Li5BiO [P2_1/c] by ML-r2SCAN and HSE06 -> high-frequency dielectric constant 6.55
Na3YV2O8 [P-3m1] by ML-r²SCAN -> high-frequency dielectric constant 3.17
LaO(PO4) [P2/m] by ML-r2SCAN+U and HSE06 -> high-frequency dielectric constant 2.82
LiZn2(BO3)F2 [R32] by ML-HSE06 -> high-frequency dielectric constant 2.29
PSBr [Pnma] by ML-HSE06 -> high-frequency dielectric constant 5.61
Ge3O2F4 [P4_2/mnm] by ML-HSE06 -> high-frequency dielectric constant 3.07
Zn2ScAlS5 [R3m] by ML-r²SCAN -> high-frequency dielectric constant ε∞ (r2SCAN) 5.84
Fe2As2O7 [P-42_1m] by ML-PBEsol+U -> high-frequency dielectric constant 3.88
Na3AlTl2Si4O12 [P1] by ML-HSE06 -> high-frequency dielectric constant 2.75
Ba3InB9O18 [P6_3/m] by ML-r²SCAN -> high-frequency dielectric constant ε∞ (r2SCAN) 2.82
Mg4CdTe5 [I-4] by ML-HSEsol -> high-frequency dielectric constant 5.39
GdY16ScGa6O36 [Cm] by ML-HSE06 -> high-frequency dielectric constant 3.65
LiLa2VO6 [P2_1/c] by ML-HSE06 -> high-frequency dielectric constant 4.87
Ac3La9Zr4Ti8O42 [P-3m1] by ML-r2SCAN+U and PBEsol+U -> high-frequency dielectric constant 5.57
Na2ScSbTe4 [P2/m] by ML-HSE06 -> high-frequency dielectric constant 10.1
SrMg2Ga2N4 [Cm] by ML-HSE06 -> high-frequency dielectric constant 5.15